ML-r2SCAN meta-GGA predicts that tetragonal Hf-Nb-Zn-Cu compound HfNb2ZnCu2 (space group #99) has a C33 of 209 GPa.